According to ML-r²SCAN, hexagonal Pd₉Rh₄Mn₂CrZr₂ [P6̄2m] has an imaginary part of the interband dielectric function at 0.75 eV of 55.